Machine-learning estimates, not calculations

[surrogate r2SCAN meta-GGA] polar orthorhombic HfO2 (Pca21), migration of the In_Hf–V_Hf pair, q = -5: migration barrier = 2.42 eV